Estimated by a model fitted to DFT

body-centered cubic Nb(110) on top of CsCl-type ErMg(110) by ML-estimated r2SCAN+rVV10 → work of separation 2.9 J m-2
cubic AcH₂(110) on top of CrSi2-type TaGe₂(0001) by ML-estimated r2SCAN+rVV10 → work of separation 1.9 J m-2
tetragonal W₂B(001) on top of WC-type ZrTe(11-20) by ML-estimated r2SCAN+rVV10 → work of separation 2.8 J m-2
α-V₃S(110) on top of hexagonal Cd(0001) by ML-estimated r2SCAN+rVV10 → work of separation 1.6 J m-2
F-43m LiZnP(110) on Cmc21 BaMgF4(010) by ML-estimated r2SCAN+rVV10 → work of separation 0.9 J m-2
tetragonal YSi₂(001) on top of hexagonal Tc(0001) by ML-estimated r2SCAN+rVV10 → work of separation 4 J m-2
A15 Nb₃Au(100) on top of cubic BeSe(100) by ML-estimated r2SCAN+rVV10 (remark: this method failed a lab check: work of separation) → work of separation 2.4 J m-2
TaN(10-10) [P-62m] on top of tetragonal Ta₂Si(112) by ML-estimated r2SCAN+rVV10 → work of separation 5.5 J m-2
thortveitite-type Lu₂Si₂O₇(110) on top of rhombohedral YOF(0001) by ML-estimated r2SCAN+rVV10 → work of separation 1.2 J m-2
orthorhombic CoGe₂(110) on top of lorándite TlAsS₂(001) by ML-estimated r2SCAN+rVV10 (remark: this method failed a lab check: work of separation) → work of separation 1.4 J m-2
Co(0001) on W-ended W2B(001) (CuAl2 structure) by ML-estimated r2SCAN+rVV10 (remark: this method has passed no lab check, and failed one on pairs that react) → work of separation 5.6 J m-2
Cmcm ScSi(001) on Fm-3m Au(100) by ML-estimated r2SCAN+rVV10 → work of separation 2.9 J m-2
B2 SmRh(111) on top of cubic RuAl(111) by ML-estimated r2SCAN+rVV10 → work of separation 4.3 J m-2
orthorhombic Cu₃Sn(021) on top of L12 TmIn₃(111) by ML-estimated r2SCAN+rVV10 → work of separation 1.8 J m-2
CrSi2-type TaGe₂(10-11) on top of simple cubic Po(100) by ML-estimated r2SCAN+rVV10 → work of separation 1.2 J m-2
body-centered cubic Ra(110) on top of A15 Nb₃Au(100) by ML-estimated r2SCAN+rVV10 → work of separation 1.8 J m-2
P63mc CdSe(11-20) on R-3 BaSnF6(10-10) by ML-estimated r2SCAN+rVV10 → work of separation 0.4 J m-2
Cu3Au-type NbIr₃(110) on top of CsCl-type TbMg(100) by ML-estimated r2SCAN+rVV10 → work of separation 4.6 J m-2
Cmcm ScGe(010) on P42/nmc Nb4O5(100) by ML-estimated r2SCAN+rVV10 → work of separation 2.4 J m-2
trigonal Sc₂C(0001) on top of orthorhombic CoAsS(010) by ML-estimated r2SCAN+rVV10 (remark: this method failed a lab check: work of separation) → work of separation 3.2 J m-2
1T-PtTe₂(0001) on top of bcc Cr(111) by ML-estimated r2SCAN+rVV10 → work of separation 2.6 J m-2
rhombohedral NaLuS₂(10-14) on top of tetragonal CuAlS₂(110) by ML-estimated r2SCAN+rVV10 → work of separation 0.7 J m-2
P63/mmc PtSb(10-10) on P63/mmc Os(10-11) by ML-estimated r2SCAN+rVV10 → work of separation 2.9 J m-2
Pm-3n W(100) on Cmcm Nb2B3(010) by ML-estimated r2SCAN+rVV10 → work of separation 5.1 J m-2
P63/m Nb3S4(11-20) on I4/m Nb21S8(100) by ML-estimated r2SCAN+rVV10 → work of separation 2.2 J m-2
body-centered cubic V(100) on top of cubic CaO(100) by ML-estimated r2SCAN+rVV10 (remark: this method failed a lab check: work of separation) → work of separation 1.5 J m-2
tetragonal Zr₂Si(001) on top of hexagonal CrSi₂(10-10) by ML-estimated r2SCAN+rVV10 (remark: this method failed a lab check: work of separation) → work of separation 4.2 J m-2
inverse perovskite Ti₃InN(111) on top of hexagonal MoS₂(0001) by ML-estimated r2SCAN+rVV10 (remark: this method failed a lab check: work of separation) → work of separation 1.4 J m-2
monoclinic Zn₂V₂O₇(110) on top of hexagonal InGaO₃(0001) by ML-estimated r2SCAN+rVV10 → work of separation 1.5 J m-2
tetragonal TaRu(110) on top of hexagonal FeSn(10-10) by ML-estimated r2SCAN+rVV10 → work of separation 3.2 J m-2
body-centered cubic K(100) on top of orthorhombic CaTiO₃(100) by ML-estimated r2SCAN+rVV10 (remark: this method failed a lab check: work of separation) → work of separation 0.7 J m-2
Ru(0001)/KCl(001) (rock salt type) interface by ML-estimated r2SCAN+rVV10 (remark: this method failed a lab check: a work of adhesion's change between two substrates) → work of separation 0.5 J m-2